body-centered cubic molybdenum, Cu as a dilute alloying solute by ML-DFT-r2SCAN => solution enthalpy referenced to the pure solute element 1.1 eV
melt-quenched amorphous NbTe (atomic ratio Nb:Te = 24:76) by ML-r2SCAN+rVV10 (remark: a learned potential made the glass) => ρ 5.6 g/cm^3
InTe(111) [Fm-3m]/SrMn2As2(0001) [R-3m] by ML-r2SCAN+rVV10 (remark: this method failed a lab check) => W_sep 1.1 J/m²
film of CuPd(110) on WO2(111) (tugarinovite structure) by ML-r2SCAN+rVV10 (remark: this method failed a lab check) => W_sep 1.9 J/m²